Predictions of a model fitted to DFT for known or invented materials (not simulated directly).

ML-r2SCAN with hybrid band edges predicts that amorphous Nb<sub>0.7</sub>Mg<sub>0.3</sub>O<sub>2.05</sub> on a GaN substrate (remark: a learned potential made the glass; this method failed a lab check) has a conduction band discontinuity ΔE<sub>c</sub> (positive if higher in the insulator) of 1.04 eV.
ML-r2SCAN+rVV10 gives trigonal Cr<sub>2</sub>ZrO<sub>8</sub> in P-3m1 a hole effective mass of 4.0 m₀.
ML-r2SCAN+rVV10 gives a neutral P vacancy in ScAlP in P4/nmm (P-rich) a defect formation enthalpy ΔH<sub>f</sub> of 3.20 eV.
ML-r²SCAN predicts that one barium and one arsenic atom with their lattice sites swapped in orthorhombic BaAs<sub>2</sub>O<sub>6</sub> in Pnma (charge: 0) has an E<sub>f</sub> (close antisite pair) of 7.18 eV.
ML-r2SCAN+rVV10 with HSE06 band edges predicts that the Li<sub>i</sub> defect in trigonal Te in P3<sub>1</sub>21 (remark: further charges may be stable) has a transition level ε(+/0) measured from the VBM of 0.64 eV.
ML-r2SCAN with HSE06 band edges predicts that Lu3Si5 on 3C-SiC(001) (remark: this method failed a lab check) has an n-type Schottky barrier height of 0.17 eV.
ML-r2SCAN+rVV10 gives tetragonal LaCu<sub>2</sub>Sb<sub>2</sub>O<sub>4</sub>Ta<sub>2</sub> in I4/mmm a B<sub>0</sub> of 109 GPa.
ML-r2SCAN+rVV10 predicts that a film of SiGe(110) (F-43m) on Ge<sub>4</sub>As<sub>2</sub>Te<sub>7</sub>(0001) (R-3m) (remark: this method failed a lab check) has a work of separation of 0.66 J/m^2.
ML-r2SCAN with HSE06 band edges gives In on Si's site in RuSi in P213 (in the growth that favours it most) (remark: further charges may be stable) a defect formation enthalpy with the Fermi energy at midgap of 1.48 eV.
ML-HSE predicts that monoclinic Zr<sub>10</sub>Sb<sub>18</sub>P<sub>2</sub>Pb in C2/c has a predicted E<sub>gap</sub> of 0.00 eV.
ML-r2SCAN+rVV10 with HSE06 band edges gives FeP<sub>2</sub>(001) (Pnnm) covered by HoMg(110) (Pm-3m) (remark: this method failed a lab check; 4f levels left out) an n-type Schottky barrier height of 0.79 eV.
ML-r2SCAN and HSE06 gives Gd2RuSe6 in C2/c a static relative permittivity of 21.5.
ML-r²SCAN predicts that cubic InGeO in Fm-3m has a shear modulus G of 32.5 GPa.
ML-HSE gives amorphous S70Ti30 oxynitride with 9% N (remark: a learned potential made the glass) a predicted E<sub>gap</sub> (incl. tail states) of 3.50 eV.
ML-r2SCAN+rVV10 gives amorphous Hf61Y35Al4 oxide (remark: a learned potential made the glass) a modulus of elasticity of 136 GPa.
ML-r2SCAN+U gives orthorhombic Fe<sub>2</sub>RhVO<sub>6</sub> in Pna2<sub>1</sub> a B<sub>0</sub> of 198 GPa.